Surrogate-model predictions

{"compound": "theta-Al2O3", "system": "Hf on the Al site beside Be in place of one Al atom", "method": "estimated HSE06", "complex binding energy with E_F at the conduction band's bottom [eV]": -0.08}
{"compound": "monoclinic ZrO2", "space_group": "P21/c", "system": "Sc on Zr's site next to W on Zr's site", "method": "ML-predicted HSE06", "remark": "shallow levels aren't counted", "ε(-1/-2) − E_V [eV]": 5}
{"compound": "beta-Ga2O3", "space_group": "C2/m", "system": "Zr replacing a Ga atom paired with Zr in place of one Ga atom", "method": "ML-HSE06", "binding energy for Zr_Ga(+1) + Zr_Ga(+1) → Zr_Ga–Zr_Ga(+2) [eV]": -0.31}
{"compound": "silicon", "system": "Sc at a site normally held by Si in the first coordination shell of Cl at an interstitial site", "method": "estimated HSE06", "complex binding energy for total charge 0 [eV]": 1.12}
{"compound": "rhombohedral LaAlO3", "system": "substitutional F on the O site and an interstitial Li atom on neighbouring sites", "method": "ML-predicted HSE06", "binding energy of the +2 complex [eV]": -0.07}
{"compound": "4H-SiC", "space_group": "P63mc", "system": "selenium substituting for silicon paired with tellurium substituting for carbon", "method": "surrogate HSE06", "remark": "shallow levels aren't counted", "ε(+1/0) − E_V [eV]": 2.34}
{"compound": "2H-MoS2", "space_group": "P63/mmc", "system": "Ga_S-K_i pair", "method": "ML-HSE06", "binding energy of the complex formed via Ga_S(-1) + K_i(+1) → Ga_S–K_i(0) [eV]": 0.55}
{"compound": "zinc-blende SiGe", "space_group": "F-43m", "system": "Sc on Si's site next to interstitial Fe, an ordered alloy", "method": "ML-predicted HSE06", "defect-pair binding energy for Sc_Si(-1) + Fe_i(0) → Sc_Si–Fe_i(-1) [eV]": 0.22}
{"compound": "hexagonal La2O3", "space_group": "P-3m1", "system": "Hf on the La sublattice and one Lu atom in place of a host La atom side by side", "method": "estimated HSE06", "binding energy (positive if they attract) (between neutral defects) [eV]": 0.19}
{"compound": "crystalline InGaZnO4, with Ga and Zn ordered in rows", "system": "interstitial Fe and the Al_Zn substitutional defect side by side", "method": "ML-predicted HSE06", "energy released by the reaction Al_Zn(+1) + Fe_i(+2) → Al_Zn–Fe_i(+3) [eV]": -0.82}
{"compound": "GeO2", "system": "interstitial B, q = +3, α-quartz", "method": "surrogate r2SCAN", "migration energy [eV]": 0.82}
{"compound": "HfZrO4", "space_group": "Pc", "system": "complex of sulfur substituting for oxygen and interstitial copper, an ordered alloy", "method": "ML-estimated HSE06", "remark": "shallow levels aren't counted", "thermodynamic charge transition level (+6/+4) from the valence band [eV]": 1.16}
{"compound": "ceria (CeO2)", "space_group": "Fm-3m", "system": "Ti on Ce's site next to Zr on Ce's site", "method": "ML-HSE06", "binding energy (positive if they attract) (Ti_Ce(+1) + Zr_Ce(+1) → Ti_Ce–Zr_Ce(+2)) [eV]": 0.36}
{"compound": "monoclinic HfO2", "system": "1NN complex of one Ni atom in an interstitial position with the Sc-on-Hf substitution", "method": "ML-predicted HSE06", "remark": "shallow levels aren't counted", "ε(-1/-2) − E_V [eV]": 5.56}
{"compound": "rutile TiO2", "space_group": "P42/mnm", "system": "F on O's site next to interstitial Cu", "method": "ML-predicted HSE06", "remark": "shallow levels aren't counted", "transition level above valence band (+1/0) [eV]": 3.12}
{"compound": "BeO", "system": "diffusing S interstitials [-2], wurtzite", "method": "ML-estimated r2SCAN", "energy barrier for diffusion (excluding formation) [eV]": 2.35}